Approximate values from a learned model.

[an ML model of a dielectric-dependent hybrid + spin-orbit coupling] K0.5Ag0.5Ta0.5Nb0.5O3/Na0.5K0.5SbO3 heterojunction, (001) orientation, at the in-plane lattice constant of SrTiO3 (remark: this method failed a lab check): E_c(K0.5Na0.5SbO3) - E_c(K0.5Ag0.5Ta0.5Nb0.5O3) = -1.5 eV
[ML-r²SCAN] Au3Co2Nb3 (Pmma): unscreened plasma frequency = 2.8 eV
[ML-r²SCAN+rVV10] Ba2SnO4(001) [I4/mmm]/CaSe(100) [Fm-3m], coincidence cell 2 (remark: this method failed a lab check): work of separation per unit area = 0.6 J/m2
[ML-HSE06] Zr2Ac2O7 (Fd-3m): enthalpy of formation = -3.6 eV/atom